Surrogate-model predictions

According to ML-r2SCAN+rVV10, P6/mmm TaB2(10-11) on I4/mmm Th2N2Te(101) (remark: this method failed a lab check: work of separation) has a separation work of 1 J/m2.

According to ML-r2SCAN+rVV10, a cubic Nb₃Pt(110)/cubic Na(110) stack has a separation work of 1.7 J/m2.

According to ML-r2SCAN+rVV10, a TaN(101̄0) [P6̄m2]/tetragonal YSi₂(001) stack has a separation work of 1.4 J/m2.

At the ML-r2SCAN+rVV10 level, an orthorhombic LaScO₃(001)/orthorhombic CaSnO₃(010) stack shows a separation work of 1.8 J/m2.

According to ML-r2SCAN+rVV10, Cmcm VB(001) on Fm-3m Cu(111) has a separation work of 3.7 J/m2.

At the ML-r2SCAN+rVV10 level, a cubic Ca(110)/trigonal Pr₂O₃(0001) stack (remark: this method failed a lab check: work of separation) shows a separation work of 1 J/m2.

According to ML-r2SCAN+rVV10, a trigonal La₂O₂S(011̄1)/trigonal CaI₂(0001) stack has a separation work of 0.2 J/m2.

According to ML-r2SCAN+rVV10, P42/mnm IrO2(100) on R-3m NaHoS2(10-14) (remark: this method failed a lab check: work of separation) has a separation work of 1.2 J/m2.

According to ML-r2SCAN+rVV10, a cubic RbMnF₃(100)/rhombohedral KPrS₂(101̄4) stack has a separation work of 1 J/m2.

According to ML-r2SCAN+rVV10, a cubic AcH₂(110)/cubic Al(111) stack has a separation work of 1.2 J/m2.

According to ML-r2SCAN+rVV10, Bi(0001) deposited on Si₃N₄(0001) (β-silicon nitride structure) (remark: this method failed its lab check) has an ideal work of separation (W_sep) of 0.5 J/m2.

According to ML-r2SCAN+rVV10, a tetragonal Ti₄O₅(001)/tetragonal NbAs(001) stack has a separation work of 3.1 J/m2.

According to ML-r2SCAN+rVV10, a hexagonal MnSb(101̄0)/tetragonal LaOF(100) stack (remark: this method failed a lab check: work of separation) has a separation work of 1 J/m2.

At the ML-r2SCAN+rVV10 level, Cmcm NbB(010) on Pa-3 PdSb2(110) shows a separation work of 3.5 J/m2.

According to ML-r2SCAN+rVV10, C2/m TaAs2(10-1) on Pm-3n V3Ge(111) has a separation work of 3.2 J/m2.

According to ML-r2SCAN+rVV10, Fm-3m HoS(100) on R-3m NaLuS2(0001) (remark: this method failed a lab check: work of separation) has a separation work of 0.6 J/m2.